Output of a DFT surrogate (not first-principles results):

When Y3MgC3(100) (space group Pmma, No. 51) is calculated with ML-r2SCAN+rVV10, the WF is 3.34 eV.

When Sr4U5O15(100) (space group P4/m, No. 83) is calculated with ML-r2SCAN meta-GGA, the WF is 2.77 eV.

When the (100) surface of Ru2C (space group Pbcn) is calculated with ML-r2SCAN meta-GGA, the WF is 4.91 eV.

We ran ML-r2SCAN meta-GGA on the (21-30) surface of BaPdPt2 (space group P63/mmc) and found that its WF is 3.26 eV.